Estimates, from a fitted model

# ML-estimated Young's modulus [GPa]
Ag3Pt: 119
Ti0.54Ta0.22V0.096W0.144C (Fm-3m): 494
Pr11Co4Ge9: 93
iron(II) hydride (FeH2): 178
B2Ti3Al: 294
Al0.1Ga1.9O3 (C2/m): 222
Sr4As1.8P0.8: 55
DyFe1.52Al1.48: 133
Lu2Er2In2Si6O21: 179
V8Ge41: 175
Ti7.41Ta0.59O0.02: 108
SiAg3: 100
TiB12: 460
ZrSe (P63/mmc): 186
Bi0.99Ca0.01CrO3: 187
Ti6V4B7N2.92Si0.08: 455